Surrogate-model predictions for possibly hypothetical materials (not first-principles results):

When Ca10VO4(PO4)5Br2 (Pm, No. 6) is calculated with ML-r²SCAN, the predicted Eg is 3.76 eV.

When the trigonal boria-type B2O3 (01−11)/Mo (110) interface is calculated with ML-r2SCAN+rVV10 (remark: this method failed a lab check), the work of interfacial separation per unit area is 0.78 J/m^2.

When the Tm–Co antisite pair in thulium cobalt silicide (TmCoSi2) (Cmcm, No. 63) (charge: 0) is calculated with ML-r²SCAN, the swap energy ΔE_swap for two nearby atoms is 4.52 eV.

We ran ML-r2SCAN with HSE06 band edges on interstitial H in K2Zn(H2P2S7)2·2H2O (P-1) (in the growth that favours it most) (remark: further charges may be stable) and found that its formation energy with the Fermi level at midgap is 1.31 eV.

We ran ML-r2SCAN with hybrid band edges on SiGe covered by a-Be0.9Hf0.1O1.1 (remark: a learned potential made the glass; this method failed a lab check) and found that its conduction band offset (Be0.9Hf0.1O1.1 relative to SiGe) is 3.11 eV.

When Au3Cu on an AlGaAs2 (001) substrate is calculated with ML-r²SCAN, the interface energy is 0.54 J/m^2.

When the Al0.625Ga0.375N/In0.125Al0.625Ga0.25N heterojunction, strained to Al0.4375Ga0.5625N (0001) is calculated with ML-HSE06 + spin-orbit coupling (remark: this method failed a lab check), the valence band offset (Al0.625Ga0.375N relative to In0.125Al0.625Ga0.25N) is -0.19 eV.

When the (111) intermetallic LaLi3 surface (Pm-3m, No. 221) is calculated with an ML model of the study of adsorption in HSE06+D4 (starting from r2SCAN's structures), the adsorption energy of oxygen from HSE06 with the D4 dispersion correction is -3.05 eV.

We ran ML-r²SCAN on calcium tantalum oxide (Ca2TaO4) (Pbam, No. 55) and found that its enthalpy of formation is -3.15 eV/atom.

When CuBS2 (101) on Sc2O2S (0001), fit 2 is calculated with ML-r2SCAN+rVV10 (remark: this method failed a lab check), the interface separation energy is 0.66 J/m^2.

When Cmcm HfSi2(010) on Pnnm RuSb2(010) is calculated with ML-r2SCAN+rVV10 with HSE06 band edges (remark: this method failed a lab check), the n-type Schottky barrier height is -0.09 eV.

When potassium magnesium hafnium sulfide (K2MgHfS4) (P2/m, No. 10) is calculated with ML-r2SCAN and r2SCAN+rVV10, the low-frequency dielectric constant is 18.9.